Surrogate-model predictions

We ran estimated HSE06 on Re on Al's site next to interstitial vanadium (V, which isn't a vacancy) in θ-Al2O3 (C2/m) (remark: shallow levels aren't counted) and found that its transition level above valence band (0/-1) is 5.6 eV. We ran ML-HSE06 on an arsenic–silver defect pair (AsTe–AgCd) in cadmium telluride (remark: shallow levels aren't counted) and found that its transition level above valence band (-1/-2) is 0.69 eV. We ran ML-estimated HSE06 on a vacancy–niobium defect pair (VO–NbGe) in α-quartz germania (remark: shallow levels aren't counted) and found that its transition level above valence band (+3/+1) is 2.24 eV. We ran estimated HSE06 on a nickel–chlorine defect pair ($\mathrm{Ni_{i}}$–$\mathrm{Cl_{Si}}$) in silicon (remark: shallow levels aren't counted) and found that its transition level above valence band (+2/+1) is 0.4 eV. When Ga on Si's site next to interstitial C in α-quartz SiO2 (P3221) is calculated with surrogate HSE06 (remark: shallow levels aren't counted), the transition level above valence band (-1/-3) is 6.53 eV. We ran surrogate HSE06 on a nitrogen–boron defect pair ($\mathrm{N_{i}}$–$\mathrm{B_{C}}$) in 4H-silicon carbide (remark: shallow levels aren't counted) and found that its transition level above valence band (-1/-2) is 2.86 eV. We ran ML-predicted HSE06 on a chromium–yttrium defect pair ($\mathrm{Cr_{i}}$–$\mathrm{Y_{Ce}}$) in ceria (cerium dioxide) (remark: shallow levels aren't counted) and found that its transition level above valence band (0/-1) is 3.23 eV. When Si on Al's site next to Si on N's site in wurtzite AlN (P63mc) is calculated with ML-predicted HSE06 (remark: shallow levels aren't counted), the transition level above valence band (+4/+2) is 0.55 eV. We ran surrogate HSE06 on a copper–silver defect pair ($\mathrm{Cu_{i}}$–$\mathrm{Ag_{Hf}}$) in polar orthorhombic hafnia (Pca2$_1$) (remark: shallow levels aren't counted) and found that its transition level above valence band (+1/0) is 1.03 eV. When La on Hf's site next to Na on Zr's site in HfZrO4 (Pc) (an ordered alloy) is calculated with ML-predicted HSE06 (remark: shallow levels aren't counted), the transition level above valence band (-1/-2) is 1.23 eV. We ran estimated HSE06 on a manganese–aluminum defect pair (MnLa–AlLa) in hexagonal lanthana (P$\bar{3}$m1) (remark: shallow levels aren't counted) and found that its transition level above valence band (0/-1) is 2.58 eV. When a vacancy–arsenic defect pair (VGa–AsGa) in gallium nitride is calculated with ML-estimated HSE06 (remark: shallow levels aren't counted), the transition level above valence band (+2/+1) is 0.42 eV. When a tantalum–silicon defect pair (TaZn–SiZn) in zinc oxide is calculated with surrogate HSE06 (remark: shallow levels aren't counted), the transition level above valence band (+5/+4) is 1.23 eV. When a hafnium–cadmium defect pair (HfZr–CdZr) in monoclinic zirconium dioxide is calculated with ML-estimated HSE06 (remark: shallow levels aren't counted), the transition level above valence band (+1/0) is 0.43 eV. When a niobium–fluorine defect pair (NbZn–FSe) in zinc selenide is calculated with ML-predicted HSE06 (remark: shallow levels aren't counted), the transition level above valence band (+2/+1) is 1.41 eV. We ran ML-HSE06 on a sodium–silicon defect pair ($\mathrm{Na_{i}}$–$\mathrm{Si_{O}}$) in disilicon dinitride oxide (Cmc2$_1$) (remark: shallow levels aren't counted) and found that its transition level above valence band (+3/+2) is 0.07 eV. We ran ML-HSE06 on a fluorine–aluminum defect pair ($\mathrm{F_{i}}$–$\mathrm{Al_{Ga}}$) in monoclinic gallium(III) oxide (remark: shallow levels aren't counted) and found that its transition level above valence band (0/-1) is 1.37 eV. We ran estimated HSE06 on a copper–cobalt defect pair ($\mathrm{Cu_{i}}$–$\mathrm{Co_{i}}$) in diamond (carbon) (remark: shallow levels aren't counted) and found that its transition level above valence band (+2/+1) is 1.66 eV. When a zinc–copper defect pair (ZnIn–CuIn) in cubic indium(III) oxide is calculated with surrogate HSE06 (remark: shallow levels aren't counted), the transition level above valence band (-1/-2) is 1.87 eV. We ran surrogate HSE06 on a vacancy of Ge next to interstitial Cr in zinc-blende SiGe (F-43m) (an ordered alloy) (remark: shallow levels aren't counted) and found that its transition level above valence band (0/-1) is 0.52 eV. When a scandium–arsenic defect pair (ScGa–AsO) in IGZO (P2/m) (chemically ordered alloy) is calculated with ML-HSE06 (remark: shallow levels aren't counted), the transition level above valence band (+3/+2) is 1.26 eV. When Fe on B's site next to Si on B's site in cubic BAs (F-43m) is calculated with ML-HSE06 (remark: shallow levels aren't counted), the transition level above valence band (+2/0) is 0.3 eV. We ran ML-estimated HSE06 on a nitrogen–fluorine defect pair (NS–FS) in 2H-tungsten disulfide (remark: shallow levels aren't counted) and found that its transition level above valence band (0/-1) is 1.26 eV. We ran estimated HSE06 on a germanium–calcium defect pair (GeAl–CaLa) in rhombohedral perovskite LAO (remark: shallow levels aren't counted) and found that its transition level above valence band (0/-1) is 5.11 eV.